Properties predicted by machine learning for possibly hypothetical materials (not first-principles results).

Formula & Theory & Remark & Modulus of elasticity in tension [GPa] \\
\hline
amorphous Fe58P25Ge17 & ML-r2SCAN & a learned potential made the glass; the modulus is about 15% above a fully relaxed glass's & 128 \\
melt-quenched amorphous As12Ge19In18Te51 & ML-r²SCAN+rVV10 & a learned potential made the glass & 26.7 \\
amorphous B59Si30Ti11 & ML-r2SCAN & a learned potential made the glass; the modulus is about 15% above a fully relaxed glass's & 160 \\
amorphous As76W13La11 oxide & ML-r²SCAN+rVV10 & a learned potential made the glass & 44.2 \\
melt-quenched amorphous Zr0.39Hf0.36Al0.25O1.875 & ML-r²SCAN+rVV10 & a learned potential made the glass & 146 \\
amorphous Ni77Mo16N7 & ML-r2SCAN & a learned potential made the glass; the modulus is about 15% above a fully relaxed glass's & 135 \\
a-As11Ni31W58 & ML-r2SCAN & a learned potential made the glass; the modulus is about 15% above a fully relaxed glass's & 178 \\
melt-quenched amorphous Hf0.4Al0.39La0.21OxNy (N/(N+O) = 0.2) & ML-r²SCAN+rVV10 & a learned potential made the glass & 128 \\
a-K–Si–O (45.4 at.% K, 10.6 at.% Si and 44 at.% O) & ML-r²SCAN+rVV10 & a learned potential made the glass & 29.9 \\
amorphous Al66Fe34 oxide & ML-r²SCAN+rVV10 & a learned potential made the glass & 139 \\
melt-quenched amorphous As36Ga15Sb21Se28 & ML-r²SCAN+rVV10 & a learned potential made the glass & 32.8 \\
a-B19Fe62Ti13W6 & ML-r2SCAN & a learned potential made the glass; the modulus is about 15% above a fully relaxed glass's & 165 \\
melt-quenched amorphous Ge5Sb30Se65 & ML-r²SCAN+rVV10 & a learned potential made the glass & 18.6 \\
amorphous Bi78Ag22 oxide & ML-r²SCAN+rVV10 & a learned potential made the glass & 39.3 \\
melt-quenched amorphous Ti0.9Mg0.1O1.9 & ML-r²SCAN+rVV10 & a learned potential made the glass & 124 \\
melt-quenched amorphous Ga0.67Hf0.33OxNy (N/(N+O) = 0.3) & ML-r²SCAN+rVV10 & a learned potential made the glass & 133 \\
amorphous Sb35S43Te22 & ML-r²SCAN+rVV10 & a learned potential made the glass & 20.7 \\
melt-quenched amorphous Na0.67Ga0.33O0.83 & ML-r²SCAN+rVV10 & a learned potential made the glass & 51.8 \\
melt-quenched amorphous In0.47Zn0.34W0.12Ti0.07O1.545 & ML-r²SCAN+rVV10 & a learned potential made the glass & 95 \\
melt-quenched amorphous Ge22Se30Sn11Te37 & ML-r²SCAN+rVV10 & a learned potential made the glass & 20.8 \\
a-B13Fe63P24 & ML-r2SCAN & a learned potential made the glass; the modulus is about 15% above a fully relaxed glass's & 162 \\
melt-quenched amorphous Si0.45P0.31Al0.16Na0.08O1.955 & ML-r²SCAN+rVV10 & a learned potential made the glass & 57 \\
a-Mn (ρ = 3.254 g/cm³) & ML-r²SCAN+rVV10 & a learned potential made the glass & 263 \\
amorphous Ni70Na15P9Ba6 oxide & ML-r²SCAN+rVV10 & a learned potential made the glass & 73 \\
amorphous Ti78Si13Te9 oxide & ML-r²SCAN+rVV10 & a learned potential made the glass & 98 \\
melt-quenched amorphous Ga27Se50Te23 & ML-r²SCAN+rVV10 & a learned potential made the glass & 24.5 \\
amorphous Ti46B26Co28 & ML-r2SCAN & a learned potential made the glass; the modulus is about 15% above a fully relaxed glass's & 169 \\
a-Al41Ti51W8 & ML-r2SCAN & a learned potential made the glass; the modulus is about 15% above a fully relaxed glass's & 128 \\
amorphous Ti43La42Ni9Ta6 oxide & ML-r²SCAN+rVV10 & a learned potential made the glass & 97 \\
melt-quenched amorphous As9S87Te4 & ML-r²SCAN+rVV10 & a learned potential made the glass & 10.7 \\
melt-quenched amorphous Si0.42Al0.37Hf0.21OxNy (N/(N+O) = 0.21) & ML-r²SCAN+rVV10 & a learned potential made the glass & 134 \\
amorphous Cr57Si43 oxide & ML-r²SCAN+rVV10 & a learned potential made the glass & 50.7 \\